Estimated by a model fitted to DFT

{"formula": "α-quartz SiO2", "case": "Zr at a Si site beside a Zn_Si substitution", "xc": "ML-predicted HSE06", "reaction energy gain for Zn_Si(-2) + Zr_Si(0) → Zn_Si–Zr_Si(-2) [eV]": 0.04}
{"formula": "β-Si3N4", "sg": "P63/m", "case": "one C atom in an interstitial position paired with the Be-on-Si substitution at nearest-neighbour distance", "xc": "surrogate HSE06", "binding energy (positive if they attract) (Fermi level at the valence band's top) [eV]": 3.55}
{"formula": "anatase TiO2", "case": "zinc atom occupying a titanium site beside boron replacing a titanium atom", "xc": "surrogate HSE06", "charge-conserving binding energy for B_Ti(0) + Zn_Ti(+1) → B_Ti–Zn_Ti(+1) [eV]": 1.06}
{"formula": "cassiterite (SnO2)", "case": "P at a site normally held by O paired with Sb substituting for Sn at nearest-neighbour distance", "xc": "ML-estimated HSE06", "charge-conserving binding energy for P_O(+1) + Sb_Sn(+1) → P_O–Sb_Sn(+2) [eV]": -0.09}
{"formula": "HfZrO4", "sg": "Pc", "case": "substitutional Sr on the Zr site adjacent to the C_Hf substitutional defect, an ordered alloy", "xc": "ML-estimated HSE06", "binding energy (Fermi level at the host's own trapped hole's level) [eV]": 0.69}
{"formula": "3C-SiC", "sg": "F-43m", "case": "S replacing a C atom beside Br at a Si site", "xc": "estimated HSE06", "binding energy when E_F lies at the conduction band's bottom [eV]": 1.66}
{"formula": "rock-salt MgO", "case": "nearest-neighbor pair of a C_O substitution and Al at a Mg site", "xc": "estimated HSE06", "binding energy (positive if they attract) (Al_Mg(+1) + C_O(-1) → Al_Mg–C_O(0)) [eV]": 1.09}
{"formula": "zinc-blende GaAs", "case": "Cd_Ga-P_Ga complex", "xc": "surrogate HSE06", "fixed-charge binding energy for Cd_Ga(-1) + P_Ga(0) → Cd_Ga–P_Ga(-1) [eV]": 0.19}
{"formula": "HfO2", "sg": "Pca21", "case": "Ag_Hf-La_Hf complex", "xc": "ML-estimated HSE06", "pair binding energy for a Fermi level at mid-gap [eV]": -0.19}
{"formula": "zinc-blende AlAs", "case": "complex of Ca replacing an Al atom and a Te_As substitution", "xc": "estimated HSE06", "binding energy with pair and constituents neutral [eV]": 2.41}
{"formula": "bulk 2H-WSe2", "case": "single Zn atom replacing W with La at a site normally held by W as its nearest neighbour", "xc": "ML-predicted HSE06", "binding energy of the complex formed via La_W(0) + Zn_W(0) → La_W–Zn_W(0) [eV]": 1.34}
{"formula": "diamond", "case": "Sr substituting for C beside a S_C substitution", "xc": "ML-predicted HSE06", "energy gain upon S_C(+1) + Sr_C(-1) → S_C–Sr_C(0) [eV]": 5.29}
{"formula": "wurtzite GaN", "case": "beryllium substituting for gallium next to a Ni_i interstitial", "xc": "ML-predicted HSE06", "binding energy for Be_Ga(-1) + Ni_i(0) → Be_Ga–Ni_i(-1) [eV]": 0.61}
{"formula": "tetragonal SnO", "case": "nearest-neighbor pair of a Mn interstitial and interstitial C", "xc": "surrogate HSE06", "complex binding energy with E_F at the valence band's top [eV]": -0.09}
{"formula": "zinc-blende CdTe", "sg": "F-43m", "case": "Li replacing a Cd atom paired with an extra, interstitial Mn atom", "xc": "estimated HSE06", "binding energy (positive if they attract) (between neutral defects) [eV]": 1.82}
{"formula": "orthorhombic Si2N2O", "case": "Fe_Si-Ti_Si complex", "xc": "surrogate HSE06", "binding energy, neutral complex from neutral partners [eV]": 0.33}
{"formula": "bulk 2H-WS2", "case": "Mg_W substitutional defect adjacent to Na occupying one W site", "xc": "ML-predicted HSE06", "pair binding energy at total charge -1 [eV]": 1.87}
{"formula": "germanium", "case": "complex of a Li interstitial and an O atom at an interstitial site", "xc": "surrogate HSE06", "binding energy when E_F lies at the valence band's top [eV]": 0.38}
{"formula": "rutile GeO2", "sg": "P42/mnm", "case": "Ga on Ge's site next to interstitial F", "xc": "ML-estimated HSE06", "binding energy (positive if they attract) (between neutral defects) [eV]": 0.92}
{"formula": "c-Si", "case": "nearest-neighbor pair of Pd on the Si site and Cu on the Si site", "xc": "ML-HSE06", "energy released by the reaction Cu_Si(0) + Pd_Si(+1) → Cu_Si–Pd_Si(+1) [eV]": 1.62}
{"formula": "CuAu-I ordered InGaAs2", "sg": "P-4m2", "case": "substitutional aluminum on the indium sublattice next to magnesium on the gallium site, an ordered alloy", "xc": "estimated HSE06", "binding energy when E_F lies at the conduction band's bottom [eV]": 0}
{"formula": "zinc-blende InP", "case": "complex of Ge replacing an In atom and Se on the P site", "xc": "estimated HSE06", "fixed-charge binding energy for Ge_In(+1) + Se_P(+1) → Ge_In–Se_P(+2) [eV]": -0.52}
{"formula": "fluorite CaF2", "case": "Cd on Ca's site next to Li on Ca's site", "xc": "ML-predicted HSE06", "binding energy of the +1 complex [eV]": 0.55}
{"formula": "zircon-type ZrSiO4", "case": "first-neighbour pair formed by In at a site normally held by Zr and an extra Si atom between lattice sites", "xc": "surrogate HSE06", "binding energy (positive if they attract) (between neutral defects) [eV]": 5.2}
{"formula": "m-ZrO2", "case": "interstitial Be next to interstitial F", "xc": "ML-HSE06", "charge-conserving binding energy for Be_i(0) + F_i(-1) → Be_i–F_i(-1) [eV]": 0.35}
{"formula": "hexagonal La2O3", "case": "C_La-Hf_La pair", "xc": "estimated HSE06", "binding energy (positive if they attract) (C_La(-5) + Hf_La(0) → C_La–Hf_La(-5)) [eV]": 1.02}
{"formula": "alpha-Al2O3", "sg": "R-3c", "case": "Nb occupying one Al site paired with the La_Al substitutional defect at nearest-neighbour distance", "xc": "surrogate HSE06", "association energy for La_Al(0) + Nb_Al(+2) → La_Al–Nb_Al(+2) [eV]": 0.41}
{"formula": "wurtzite AlN", "case": "As_N-Fe_i pair", "xc": "surrogate HSE06", "pair binding energy at total charge +2 [eV]": 0.7}
{"formula": "molybdenite (MoS2)", "sg": "P63/mmc", "case": "Si at a S site paired with Zr in place of one Mo atom", "xc": "ML-predicted HSE06", "reaction energy gain for Si_S(0) + Zr_Mo(-2) → Si_S–Zr_Mo(-2) [eV]": -0.09}
{"formula": "bixbyite Sc2O3", "case": "single W atom replacing Sc next to the Li_Sc substitutional defect", "xc": "ML-predicted HSE06", "association energy for Li_Sc(-1) + W_Sc(+3) → Li_Sc–W_Sc(+2) [eV]": 1.18}
{"formula": "zinc-blende ZnS", "case": "S vacancy next to interstitial K", "xc": "ML-predicted HSE06", "binding energy of the complex formed via v_S(+2) + K_i(+1) → v_S–K_i(+3) [eV]": -0.5}
{"formula": "zinc-blende GaSb", "sg": "F-43m", "case": "nearest-neighbor pair of zinc at a gallium site and carbon substituting for antimony", "xc": "estimated HSE06", "binding energy evaluated at mid-gap [eV]": -0.21}